Compound, Space group, Case, Functional, Remark, Result
MoTe2SO12, "P-1, No. 2", -, ML-r²SCAN+D4, -, shear elastic modulus 51 GPa
Sr3Ca2O5, "C2/m, No. 12", "neutral V_O, O-rich conditions", ML-r2SCAN, -, defect formation energy 6.97 eV
Rb7NaGe8, "Pa-3, No. 205", -, ML-HSE06, -, enthalpy of formation -0.21 eV atom⁻¹
tetragonal Hf3Te2(001)/cubic PtAs2(100), -, -, ML-r²SCAN+rVV10, this method failed a lab check, W_sep 0.52 J m-2
C16H12I2N4, P21/m, H vacancy, ML-r²SCAN with HSE06 band edges, further charges may be stable, (0/+) donor level above the valence band 0.85 eV
Sb2Pb2S5, "P-3m1, No. 164", -, ML-r²SCAN and r²SCAN+rVV10, -, static dielectric constant ε0 163
C21H14O2S, "P2_1, No. 4", -, ML-r²SCAN+rVV10, -, enthalpy of formation -0.03 eV atom⁻¹
C14H18O8, "P-1, No. 2", -, ML-r²SCAN+rVV10, -, enthalpy of formation -0.47 eV atom⁻¹
MgU2V2SbF18, "Cc, No. 9", -, ML-r²SCAN+U, -, me* 25.9 m_e
Mg3WN4, "P222_1, No. 17", -, ML-r2SCAN, -, ε_inf 4.64
rhombohedral PdCoO2(01-12)/hexagonal NdGa2(0001), -, -, ML-r²SCAN+rVV10, this method failed a lab check, W_sep 3.10 J m-2
BeAs2, "C2/c, No. 15", S_As, ML-DD-RSH-CAM, further charges may be stable, (-/0) acceptor level above the valence band 0.84 eV
glassy silicon magnesium oxynitride (Si0.9Mg0.1O0.619N0.854), -, -, ML-r2SCAN, a learned potential made the glass, zero-frequency dielectric constant 7.32
LuY3O6, "C2, No. 5", Mg_Lu, ML-r²SCAN with HSE06 band edges, further charges may be stable, (-/0) acceptor level above the valence band 1.13 eV
Sc3Tl5Mo10Rh2O40, "P-1, No. 2", -, ML-r²SCANh, without LO-TO splitting, maximum zone-center phonon frequency (no LO-TO splitting) 981 cm^-1
Lu3AlO6, "P2_1/m, No. 11", -, ML-r²SCAN+rVV10, -, hole effective mass 2.26 m_e
"hexagonal Cr2AlC(0001) contact to rhombohedral Al2O3(01-12), fit 4", -, -, ML-r²SCAN+rVV10 with HSE06 band edges, this method failed a lab check, n-type Schottky barrier height 3.55 eV
C6H9N3S3, "C2, No. 5", V_S, ML-HSE06, further charges may be stable, (0/+) donor level above the valence band 0.41 eV
glassy hafnium zirconium aluminum silicon oxynitride (Hf0.57Zr0.2Al0.19Si0.04O0.78N0.75), -, -, ML-r²SCAN+rVV10, a learned potential made the glass, Young's modulus (Y) 162 GPa
fcc Sn, -, dilute-limit Ba incorporation, ML-r2SCAN, -, solution energy referenced to the solute's elemental chemical potential -1.00 eV
HfO2(101) (tetragonal zirconia type) covered by TiAl(101), -, -, ML-r²SCAN+rVV10 with HSE06 band edges, -, n-type Schottky barrier height 1.84 eV
ScGaAs2, "Cmc2_1, No. 36", -, ML-r2SCAN, -, mean linear CTE at 300 K 9.7 ×10⁻⁶ K⁻¹
CdSrO2, I-42d, -, ML-r2SCAN, -, static dielectric constant ε0 9.8
BaIn2O4, "Pnma, No. 62", "(Ba_In + In_Ba) defect complex, charge: 0", ML-r2SCAN, -, formation energy of a close antisite pair 2.74 eV
(100)-oriented Co3In2Ge2 surface, "C2/m, No. 12", -, ML-r2SCAN, -, surface energy per unit area 0.94 J m-2
Zn(10-10)/monolayer MoSe2 junction, -, -, ML-r²SCAN+rVV10 with HSE06 band edges, this method failed a lab check, n-type Schottky barrier height 0.71 eV
(310)-oriented In3S4 surface, "Fd-3m, No. 227", -, ML-r²SCAN+rVV10, -, surface energy per unit area 0.30 J m-2
Ta2W5Mo5, C2/m, (31-1) surface, ML-RPBE, -, N adsorption energy (RPBE) -1.78 eV
Ba2Si, "Pnma, No. 62", "Al_Si, Δμ at the growth limit of lowest defect ΔHf", ML-r²SCAN with HSE06 band edges, further charges may be stable, defect formation enthalpy with the Fermi energy at midgap 0.50 eV
"interface between largely disordered NiPt and HfO2, with 7 O/nm² at the interface", -, -, ML-r2SCAN, a learned potential made the glass; this method failed a lab check, effective work function (EWF) 6.03 eV
glassy Nb0.7Y0.19Mg0.11Ox, -, -, ML-r²SCAN+rVV10, a learned potential made the glass, ρ 4.63 g/cm³
H dissolved in Cu at 400 K, -, -, ML-r2SCAN, -, GB segregation free energy -0.24 eV